Machine-learning estimates, not calculations

1. ferroelectric orthorhombic hafnium oxide, Be_Hf–Lu_Hf: surrogate HSE06 pairing energy (energy released on pairing) for neutral defects 1.37 eV
2. hafnium silicate (HfSiO4) (space group No. 141), N_O–Sr_Si: surrogate HSE06 pairing energy (energy released on pairing) for N_O•• + Sr_Si• → (N_O–Sr_Si)••• 4.33 eV
3. cubic boron nitride, C_B–F_i: ML-predicted HSE06 pairing energy (energy released on pairing) for EF at midgap 1.31 eV
4. IGZO (InGaZnO4) (space group No. 10), Nb_Ga–Sr_In, atomically ordered alloy: ML-HSE06 pairing energy (energy released on pairing) for Nb_Ga•• + Sr_In′ → (Nb_Ga–Sr_In)• 0.69 eV